ML estimates for materials that may not exist (not calculations)

## Dy$_4$Sb$_3$S in #166
ML-r2SCAN+rVV10, from the Fermi surface results
mean plasma energy ħω_p: 3.2 eV